Machine-learning estimates, not calculations

* LuRh₂(111) on top of GaSb(111)A: ML-predicted r²SCAN+rVV10 (remark: this method failed a lab check: work of separation) separation work 2.58 J m-2
* Mo₃Si(100) on top of Rb₂PtCl₆(100): ML-predicted r²SCAN+rVV10 (remark: this method failed a lab check: work of separation) separation work 0.66 J m-2
* P63/mmc Tm(10-10) on R-3m MgB9N(10-11): ML-predicted r²SCAN+rVV10 (remark: this method failed a lab check: work of separation) separation work 3.87 J m-2
* I4/m Nb21S8(100) on I4/mmm HfH2(101): ML-predicted r²SCAN+rVV10 separation work 2.62 J m-2
* Si₃Ge(110) [diamond structure (100)] on top of Bi₂MoO₆(100): ML-predicted r²SCAN+rVV10 separation work 1.9 J m-2
* TaB(111) on top of Bi(0001): ML-predicted r²SCAN+rVV10 separation work 1.44 J m-2
* NdZn(110) on top of Ru(0001): ML-predicted r²SCAN+rVV10 separation work 3.53 J m-2
* KMgF₃(110) on top of NdRhO₃(100): ML-predicted r²SCAN+rVV10 separation work 1.89 J m-2
* HfC(100) on top of MoSi₂(001): ML-predicted r²SCAN+rVV10 separation work 4.1 J m-2
* Mo₂GaC(0001) on top of CaH₂(001): ML-predicted r²SCAN+rVV10 (remark: this method failed a lab check: work of separation) separation work 2.05 J m-2
* BaHI(001) on top of TiS₃(101̄): ML-predicted r²SCAN+rVV10 separation work 0.24 J m-2
* Pd(111) on top of LaNbO₄(110): ML-predicted r²SCAN+rVV10 (remark: this method failed a lab check: work of separation) separation work 1.04 J m-2
* Fm-3m Al(100) on P6/mmm SrPd5(10-10): ML-predicted r²SCAN+rVV10 separation work 4.09 J m-2
* 6H SiC(0001)A on R-3m B6P(0001): ML-predicted r²SCAN+rVV10 separation work 4.29 J m-2
* NdMg₂(111) on top of MgPd(100): ML-predicted r²SCAN+rVV10 separation work 2.87 J m-2
* InTe(111) on top of Nb₃Sn(100): ML-predicted r²SCAN+rVV10 separation work 2.37 J m-2
* Na₃P(101̄0) on top of ScAlN₂(100) [wurtzite (11-20)]: ML-predicted r²SCAN+rVV10 separation work 0.78 J m-2
* BaNb₄O₆(100) on top of Co₂FeAl(100): ML-predicted r²SCAN+rVV10 separation work 4.54 J m-2
* ZrSi(010) on top of Bi₂Se₃(0001): ML-predicted r²SCAN+rVV10 (remark: this method failed a lab check: work of separation) separation work 0.4 J m-2
* ScPt(110) on top of Pb₂O₃(100): ML-predicted r²SCAN+rVV10 (remark: this method failed a lab check: work of separation) separation work 2.72 J m-2
* R-3m Y2C(0001) on Pnnm FeP2(010): ML-predicted r²SCAN+rVV10 (remark: this method failed a lab check: work of separation) separation work 2.88 J m-2
* Co₂Al₉(001) on top of LaMg₂(100): ML-predicted r²SCAN+rVV10 separation work 2.34 J m-2
* Nd(0001) on top of Ir₂Si(001): ML-predicted r²SCAN+rVV10 separation work 3.96 J m-2
* AlSb(110) on top of FeGa₃(101): ML-predicted r²SCAN+rVV10 separation work 1.83 J m-2
* PtCoO₂(112̄0) (delafossite type)/Zn(0001) interface: ML-predicted r²SCAN+rVV10 (remark: this method has passed no lab check, and failed one on pairs that react) ideal work of separation (W_sep) 2.2 J m-2
* Al(110) on top of Mo(111): ML-predicted r²SCAN+rVV10 separation work 4.55 J m-2
* P21/m TaSe3(001) on Pm-3m CuAu3(100): ML-predicted r²SCAN+rVV10 separation work 1.24 J m-2
* TaTe₂(201̄) on top of NbGa₃(101): ML-predicted r²SCAN+rVV10 separation work 1.1 J m-2
* Mn₂Au(001) on top of TiAl₃(112): ML-predicted r²SCAN+rVV10 separation work 3.04 J m-2
* LaNi₂(100) on top of BiOF(001): ML-predicted r²SCAN+rVV10 (remark: this method failed a lab check: work of separation) separation work 1.2 J m-2
* YH₂(111) on top of Pt₃Ge(101): ML-predicted r²SCAN+rVV10 separation work 2.78 J m-2
* P63/mmc Ta4AlC3(0001) on Fd-3m ZrW2(110): ML-predicted r²SCAN+rVV10 separation work 4.72 J m-2